Estimated by a model fitted to DFT

{"compound": "InGaZnO4", "space_group": "P2/m", "system": "Re_Ga substitution next to a Fe atom at an interstitial site, an ordered alloy", "method": "estimated HSE06", "binding energy (attraction positive) for Re_Ga(+2) + Fe_i(+1) → Re_Ga–Fe_i(+3) [eV]": -0.58}